Estimated by a model fitted to DFT

[ML-predicted DFT-HSE06] HfO2 in Pca21, #29, Fe_Hf–Sc_Hf pair (remark: shallow levels aren't counted): charge-state transition level (0/−1) under the CBM = 4.97 eV
[ML-DFT-HSE06] Si2N2O in Cmc21, #36, Y_Si–N_i pair (remark: shallow levels aren't counted): charge-state transition level (+2/+1) under the CBM = 6.33 eV
[ML-predicted DFT-HSE06] molybdenite (MoS2) in P63/mmc, #194, Cl_S–Be_i pair (remark: shallow levels aren't counted): charge-state transition level (+2/+1) under the CBM = 1.02 eV
[ML-estimated DFT-HSE06] alpha-Al2O3 in R-3c, F on O's site next to S on O's site (remark: shallow levels aren't counted): charge-state transition level (+1/−1) under the CBM = 0.85 eV
[estimated DFT-HSE06] C in Fd-3m, #227, Ag_C–Si_C pair (remark: shallow levels aren't counted): charge-state transition level (−1/−2) under the CBM = 0.7 eV
[ML-estimated DFT-HSE06] rutile SnO2 in P42/mnm, C on O's site next to a vacancy of Sn (remark: shallow levels aren't counted): charge-state transition level (+4/+3) under the CBM = 1.67 eV
[ML-predicted DFT-HSE06] 4H-SiC, Sn_C–F_i pair (remark: shallow levels aren't counted): charge-state transition level (+2/+1) under the CBM = 2.79 eV
[estimated DFT-HSE06] β-Si3N4 in P63/m, Sn on Si's site next to Ta on Si's site (remark: shallow levels aren't counted): charge-state transition level (−2/−3) under the CBM = 0.33 eV
[estimated DFT-HSE06] cubic AlAs, Ag_Al–As_Al pair (remark: shallow levels aren't counted): charge-state transition level (0/−1) under the CBM = 0.7 eV
[surrogate DFT-HSE06] low quartz (SiO2), B_Si–Ba_Si pair (remark: shallow levels aren't counted): charge-state transition level (−2/−3) under the CBM = 2.8 eV
[ML-predicted DFT-HSE06] hexagonal La2O3, Na_La–Si_La pair (remark: shallow levels aren't counted): charge-state transition level (−1/−3) under the CBM = 0.47 eV
[ML-DFT-HSE06] Si-I, Ge_Si–Pt_Si pair (remark: shallow levels aren't counted): donor ionization energy (+1/0) = 0.8 eV
[ML-predicted DFT-HSE06] wurtzite AlN in P63mc, Sb on Al's site next to interstitial H (remark: shallow levels aren't counted): donor ionization energy (+1/0) = 1.32 eV
[estimated DFT-HSE06] cubic BAs in F-43m, Sr on B's site next to interstitial Mn (remark: shallow levels aren't counted): charge-state transition level (0/−1) under the CBM = 0.03 eV